Q: What does ML-r2SCAN meta-GGA give for CaLa2H8 [Immm]?
A: The hole mass is 0.53 m_e.

Task: estimate the ML-r²SCAN+rVV10 result for As2 Be5 C2 K1 O6 Zn1 [No. 14].
Answer: hole mass 1.79 m_e

Q: What does ML-r²SCAN+rVV10 give for SiTeS [I212121]?
A: The hole mass is 0.91 m_e.

Task: estimate the ML-r2SCAN meta-GGA result for Na2RbBe2F7 [C2].
Answer: hole mass 16.5 m_e

Q: What does ML-r2SCAN meta-GGA give for ZnPdGeO4 [Imma]?
A: The hole mass is 1.52 m_e.

Task: estimate the ML-r²SCAN+rVV10 result for C3H9Cl3GaOP [No. 9].
Answer: hole mass 12.7 m_e

Q: What does ML-r²SCAN+rVV10 give for Cs3U2SCl10 [I4/mmm]?
A: The hole mass is 12.6 m_e.

Q: What does ML-r²SCAN+rVV10 give for Bi2(CO3)3 [R3m]?
A: The hole mass is 2.07 m_e.

Task: estimate the ML-r2SCAN meta-GGA result for N3 W1 Y1 [No. 5].
Answer: hole mass 1.57 m_e

Q: What does ML-r2SCAN meta-GGA give for samarium(III) formate (Sm(HCO2)3) [No. 160]?
A: The hole mass is 2.28 m_e.

Task: estimate the ML-r²SCAN+U+rVV10 result for Fr4Mg2MnAu2Br14 [I4/mmm].
Answer: hole mass 0.93 m_e

Task: estimate the ML-r²SCAN+rVV10 result for Ba2 S8 Ti3 [No. 12].
Answer: hole mass 0.93 m_e